ML estimates for real and hypothetical materials (not first-principles results):

We ran an ML model of a dielectric-dependent hybrid + spin-orbit coupling on the junction between Pb0.5Sr0.5TiO3 and LaScO3 (substrate: SrHfO3(001)) (remark: this method failed a lab check) and found that its conduction band step from Sr0.5Pb0.5TiO3 to LaScO3 is 2.63 eV.
When Sr2LaCoO5 (C2) is calculated with ML-r²SCAN+U, the hole effective mass mh* is 5.8 m₀.
We ran ML-r²SCAN on Sr3Mg3Ti4GaC2 (#14) and found that its plasma energy is 1.90 eV.
We ran an ML model of a dielectric-dependent hybrid + spin-orbit coupling on the junction between Ba0.5Sr0.5Zr0.25Ge0.75O3 and NaTaO3 (substrate: SrHfO3(001)) (remark: this method failed a lab check) and found that its conduction band step from Ba0.5Sr0.5Zr0.25Ge0.75O3 to NaTaO3 is 0.05 eV.
We ran ML-r²SCAN on non-crystalline iron-arsenic-antimony (6 at.% Fe, 64 at.% As and 30 at.% Sb) (remark: a learned potential made the glass) and found that its static k value is 27.3.
We ran ML-r²SCAN on Ta3Al7Si6 (#8) and found that its bulk elastic modulus is 137 GPa.
We ran ML-r²SCAN on non-crystalline germanium-antimony-tellurium-selenium (23 at.% Ge, 18 at.% Sb, 32 at.% Te and 27 at.% Se) (remark: a learned potential made the glass) and found that its static k value is 26.7.
When the junction between ZnO and Zn0.75Mg0.25O (substrate: Cd0.1875Zn0.8125O(0001)) is calculated with ML-HSE06 + spin-orbit coupling (remark: this method failed a lab check), the conduction band step from ZnO to Mg0.25Zn0.75O is 0.34 eV.
When the (100) Ba2CoF6 surface (#14) (from the bulk band edges) is calculated with ML-HSE, the ionization potential (IP) is 5.86 eV.
When Rb2ZnP2O7 (#24) (at 300 K) is calculated with ML-r²SCAN, the κL (isotopically pure) is 0.98 W/m·K.
We ran ML-r²SCAN+rVV10 on non-crystalline Si36In0.36O45.82N17.82 (remark: a learned potential made the glass) and found that its Young's modulus is 112 GPa.
We ran ML-r²SCAN+rVV10 on the (410) surface of CaIn2O4 (Pnma) and found that its surface energy is 1.51 J m-2.